Please note that all values here are machine-learned estimates of the indicated method's results, not actual calculations or measurements. Some random noise has been added.

The surrogate HSE06 number for the interstitial detachment energy (cost of moving the added interstitial far from the cluster, all species neutral) of the defect in diamond cubic Si made by adding a single Zr interstitial to a monovacancy with one Ge substituted in its first shell is about 3.3 eV.
The surrogate HSE06 result for the E_b (isolated defects minus complex) for neutral pair from neutral constituents of Co_Si-Ga_Ge in zinc-blende Si0.5Ge0.5 (ordered alloy structure) is 0.3 eV.
The surrogate HSE06 binding energy (positive if they attract) (between neutral defects) for Ca on Si's site next to Cr on Ge's site in zinc-blende SiGe (F-43m, an ordered alloy) is 1.83 eV.
Based on surrogate HSE06, the binding energy (positive if they attract) (between neutral defects) for Cd on Ge's site next to interstitial Ru in zinc-blende SiGe (F-43m, an ordered alloy) is estimated at 1.9 eV.
[surrogate HSE06] The binding energy (positive if they attract) (between neutral defects) for La replacing Ge next to Na replacing Si in zinc-blende Si0.5Ge0.5 (F-43m, an ordered alloy) is 3.3 eV.
Modelling the beryllium-ruthenium pair (BeGe–RuSi) in zinc-blende Si0.5Ge0.5 (F-43m, ordered alloy phase) with surrogate HSE06, one finds that the complex binding energy (neutral defects, positive if bound) is about 0.3 eV.
The short answer is that the surrogate HSE06 vacancy-dopant cluster binding energy (amount by which the neutral cluster lies below all its isolated neutral parts) for a monovacancy with three Te and one Sn substituted in its first shell in diamond-cubic Ge is 7.25 eV.
We report the surrogate HSE06 binding energy of the complex (energy released on pairing) for neutral pair from neutral constituents for Re on Ge's site next to Re on Ge's site in zinc-blende SiGe (F-43m, an ordered alloy) as 0.6 eV.
The surrogate HSE06 result for the binding energy (positive if they attract) (between neutral defects) of a defect pair of Mo on a lattice site and a vanadium interstitial defect in diamond-cubic germanium (Fd-3m, #227) is 2.2 eV.
